Rough figures, taken from calculations and perturbed at random.

For a (10-11) grain boundary in Ru with C in hole 2 and N in hole 3, the segregation energy per point defect at the approximate LDA (VASP, on a learned potential's structure, mesh ang: 32) level of theory is about -0.7 eV.
Within the approximate r²SCAN (Ansatz, on a learned potential's structure, cutoff ev: 650, mesh ang: 32) approximation, the segregation energy per point defect for a (101̄5) ruthenium grain boundary decorated with C interstitials in voids 1 and 3 and a substitutional O atom on the compressed lattice site takes the value about -1.50 eV.
Going by approximate DFT-r2SCAN, the segregation energy per point defect for a Σ3 twist (110) grain boundary in Cu, second form, with its roomy atom taken out, in a 2-fold cell should be -0.15 eV.
Based on approximate r²SCAN (Ansatz, on a learned potential's structure, mesh ang: 32), the segregation energy per point defect for a Σ17(530) grain boundary in Cu with S for its roomy atom is estimated at -0.74 eV.
With approximate r²SCAN (VASP, on a learned potential's structure, grain ang: 14, mesh ang: 32, relaxed ang: 10), the segregation energy per point defect for a (112̄1) grain boundary in ruthenium with sulfur occupying interstitial position 1 is about -0.50 eV.
In the case of a Σ11(113) grain boundary in Cu with C at interstitial site 1 (2-fold supercell), the segregation energy per point defect from approximate r²SCAN (VASP, on a learned potential's structure, coarse mesh) is -1.22 eV.
Approximate r²SCAN (VASP, on a learned potential's structure, coarse mesh, cutoff ev: 450, semicore: True) predicts the segregation energy per point defect for a Σ5(210) grain boundary in Mo with O in hole 1 and S in hole 2 and its roomy atom taken out, in a 2-fold cell to be -2.1 eV.
Approximate r²SCAN (Ansatz, on a learned potential's structure, mesh ang: 32) puts the segregation energy per point defect for a Σ17(410) grain boundary in Cu (structure 2) with C at interstitial site 2 at -1.2 eV.
[approximate DFT-r2SCAN] The segregation energy per point defect for a Σ5(310) Mo GB with C_i at site 1 is about -2.60 eV.
Note on the Ir Σ13(134) GB with interstitial C (site 3), substitutional F (expanded site) and substitutional O (compressed site): segregation energy per point defect with approximate r²SCAN (Ansatz, on a learned potential's structure, mesh ang: 24) is -1.32 eV.
If approximate LDA (Quantum ESPRESSO, on a learned potential's structure) is used for a Σ5(210) grain boundary in Ir with O in hole 2 and F for its roomy atom and B for its tight atom, in a 2-fold cell, the resulting segregation energy per point defect is about -0.61 eV.
Our approximate LDA (VASP, on a learned potential's structure, grain ang: 14, mesh ang: 30, relaxed ang: 9) estimate of the segregation energy per point defect for the C-segregated Σ3(111) Mo GB (2-fold cell, interstitial site 1) is -2.34 eV.
Estimated segregation energy per point defect for the W Σ3(111) GB with interstitial B at site 1 (approximate r²SCAN (Ansatz, on a learned potential's structure, coarse mesh)): about -3.00 eV.
